monoclinic Ba2 O5 Y2 [C2/m], Cu interstitial
functional: ML-r²SCAN, against HSE06's band edges
ionisation energy of the defect's deepest level with respect to the closer band edge: 1.2 eV

tetragonal Al1 Cu1 Se4 Zn2 [I-42m], H interstitial
functional: ML-r²SCAN, against HSE06's band edges
ionisation energy of the defect's deepest level with respect to the closer band edge: 1.1 eV

monoclinic As4 Be2 Ge1 Si1 [Pc], H interstitial
functional: ML-r²SCAN+rVV10, against HSE06's band edges
ionisation energy of the defect's deepest level with respect to the closer band edge: 0.49 eV

monoclinic C3 Mg2 [C2/m], B interstitial
functional: ML-r²SCAN, against HSE06's band edges
ionisation energy of the defect's deepest level with respect to the closer band edge: 1.0 eV